Approximate values from a learned model for materials that may not exist (not calculations).

Within ML-DFT (r2SCAN), SrNi<sub>2</sub>Mn (space group R3m) is found to have a reflectance at 550 nm of 49.3 %.
Within ML-DFT (r2SCAN), Y<sub>3</sub>Zr<sub>10</sub>Pt<sub>3</sub>Pb<sub>4</sub> (space group Pm-3m) is found to have a reflectance at 550 nm of 50.9 %.
La5Cr21Ga2Tc3Pt (space group Pbam) was studied in ML-DFT (r2SCAN), where its reflectance at 550 nm equals 54.9 %.
TlTa<sub>2</sub>Se<sub>6</sub> (space group C2/m) was studied in ML-r2SCAN+rVV10, where its reflectance at 550 nm equals 34.3 %.
Ti<sub>3</sub>Ga<sub>5</sub> (space group Cmcm) was studied in ML-DFT (r2SCAN), where its reflectance at 550 nm equals 49.7 %.
Sr<sub>4</sub>MgPd (space group C2/c) was studied in ML-DFT (r2SCAN), where its reflectance at 550 nm equals 64.3 %.
Within ML-DFT (r2SCAN), Sr<sub>21</sub>Te<sub>6</sub>Pd<sub>16</sub>Au<sub>15</sub> (space group Pm-3n) is found to have a reflectance at 550 nm of 41.2 %.
Sr<sub>2</sub>CuAs<sub>2</sub> (space group I4<sub>1</sub>/amd) was studied in ML-DFT (r2SCAN), where its reflectance at 550 nm equals 31.8 %.
La<sub>2</sub>Au<sub>3</sub>CuAl<sub>4</sub> (space group P-4m2) was studied in ML-DFT (r2SCAN), where its reflectance at 550 nm equals 52.3 %.
Within ML-DFT (r2SCAN), BaIr<sub>3</sub>Ge<sub>6</sub> (space group Cmcm) is found to have a reflectance at 550 nm of 46.1 %.
Within ML-DFT (r2SCAN), CaZnNiN (space group P4mm) is found to have a reflectance at 550 nm of 47.7 %.
tetragonal EuSc₂Cu₃ (space group P4/mmm, #123) was studied in ML-DFT (r2SCAN), where its reflectance at 550 nm equals 39.7 %.
Within ML-DFT (r2SCAN), Ba2La2Mg (space group I4/mmm) is found to have a reflectance at 550 nm of 59.4 %.
Within ML-DFT (r2SCAN), Y<sub>3</sub>RhAl<sub>3</sub> (space group C2/m) is found to have a reflectance at 550 nm of 49.6 %.
La<sub>2</sub>CoPdN (space group P4/mmm) was studied in ML-DFT (r2SCAN), where its reflectance at 550 nm equals 49.3 %.
Within ML-DFT (r2SCAN), Sr<sub>2</sub>Ir<sub>4</sub>SnSb<sub>3</sub> (space group P-4m2) is found to have a reflectance at 550 nm of 47.8 %.
Within ML-DFT (r2SCAN), Nb<sub>3</sub>W<sub>2</sub>Si<sub>3</sub> (space group Ibam) is found to have a reflectance at 550 nm of 53.5 %.
Within ML-r2SCAN+rVV10, LaY2P3 (space group P63/mmc) is found to have a reflectance at 550 nm of 33.5 %.
SrCa<sub>2</sub>As<sub>3</sub>P<sub>4</sub>Pt<sub>2</sub> (space group C2/m) was studied in ML-DFT (r2SCAN), where its reflectance at 550 nm equals 37.8 %.
Within ML-DFT (r2SCAN), YBa<sub>2</sub>Ge<sub>3</sub> (space group Cmcm) is found to have a reflectance at 550 nm of 41.8 %.
Co<sub>4</sub>Ir<sub>5</sub> (space group I4/mmm) was studied in ML-DFT (r2SCAN), where its reflectance at 550 nm equals 71.8 %.
Pd<sub>2</sub>Zn<sub>3</sub>Y (space group P6/mmm) was studied in ML-DFT (r2SCAN), where its reflectance at 550 nm equals 58.4 %.
Y<sub>6</sub>Ta<sub>3</sub>Ni<sub>3</sub>Ge<sub>4</sub>Pd<sub>2</sub> (space group C2/m) was studied in ML-DFT (r2SCAN), where its reflectance at 550 nm equals 48.0 %.
Within ML-DFT (r2SCAN), CaYNiRh (space group Amm2) is found to have a reflectance at 550 nm of 54.5 %.
Within ML-DFT (r2SCAN), Si<sub>2</sub>GeTe<sub>5</sub> (space group R-3m) is found to have a reflectance at 550 nm of 41.0 %.
Within ML-DFT (r2SCAN), AuV<sub>4</sub>N<sub>2</sub>S (space group P-6m2) is found to have a reflectance at 550 nm of 57.9 %.
Within ML-DFT (r2SCAN), Ca<sub>3</sub>Zn<sub>3</sub>In<sub>8</sub> (space group Immm) is found to have a reflectance at 550 nm of 68.6 %.
Within ML-DFT (r2SCAN), Gd<sub>8</sub>Y<sub>3</sub>CdNi<sub>8</sub> (space group Cm) is found to have a reflectance at 550 nm of 53.2 %.
Ca<sub>2</sub>YCu<sub>2</sub> (space group P4/mbm) was studied in ML-DFT (r2SCAN), where its reflectance at 550 nm equals 59.7 %.
La<sub>4</sub>Mg<sub>5</sub>Co<sub>2</sub> (space group P2/m) was studied in ML-DFT (r2SCAN), where its reflectance at 550 nm equals 59.9 %.
Pr<sub>2</sub>CuGa<sub>7</sub> (space group P4mm) was studied in ML-DFT (r2SCAN), where its reflectance at 550 nm equals 61.6 %.
RhPt<sub>7</sub> (space group Fm-3m) was studied in ML-DFT (r2SCAN), where its reflectance at 550 nm equals 77.1 %.